# Neural-network predictions for known or invented materials

[ML-r2SCAN+rVV10 with HSE06 band edges] Ir(100) [Fm3̄m]/SrTe(100) [Fm3̄m] (remark: this method failed a lab check): n-type SBH = 0.7 eV
[ML-r2SCAN+rVV10 with HSE06 band edges] MoTe₂(001) [P2₁/m]/MgAl₂O₄(100) [Fd3̄m], coincidence cell 2 (remark: this method failed a lab check): n-type SBH = 3.0 eV
[ML-r2SCAN+rVV10 with HSE06 band edges] I4/mmm VNi3(001) on Amm2 BaTiO3(100) (remark: this method failed a lab check): n-type SBH = 0.3 eV
[ML-r2SCAN+rVV10 with HSE06 band edges] La(111) [Fm3̄m]/Si₂CN₄(100) [Aea2] (remark: this method failed a lab check): n-type SBH = 2.3 eV
[ML-r2SCAN+rVV10 with HSE06 band edges] Na(110) [Im3̄m]/ZnGeO₃(0001) [R3̄] (remark: this method failed a lab check): n-type SBH = 0.2 eV
[ML-r2SCAN+rVV10 with HSE06 band edges] Pm-3m YAg(100) on F-43m BeTe(110) (remark: this method failed a lab check): n-type SBH = 1.0 eV
[ML-r2SCAN+rVV10 with HSE06 band edges] ZrSi(010) [Cmcm]/SrS(100) [Fm3̄m] (remark: this method failed a lab check): n-type SBH = 1.3 eV
[ML-r2SCAN+rVV10 with HSE06 band edges] P-3m1 SiTe2(0001) on R-3m CdCl2(0001) (remark: this method failed a lab check): n-type SBH = 1.1 eV